Machine-learning estimates, not calculations

P4/mmm Ba2Nb5O9(001) on C2/m BiSe2(100) / surrogate r2SCAN+rVV10 (remark: this method failed a lab check: work of separation) / work of separation W_sep: 1.3 J/m2
P-42_1c Pd4Se(110)/R-3 BiI3(01-12) / surrogate r2SCAN+rVV10 (remark: this method failed a lab check: work of separation) / work of separation W_sep: 1.5 J/m2
Fm-3m HfC(100)/P-3m1 MgAl2C2(10-11) / surrogate r2SCAN+rVV10 (remark: this method failed a lab check: work of separation) / work of separation W_sep: 2.4 J/m2
R-3m Bi4Se3(0001) on P63/mmc Co(10-10) / surrogate r2SCAN+rVV10 / work of separation W_sep: 1.6 J/m2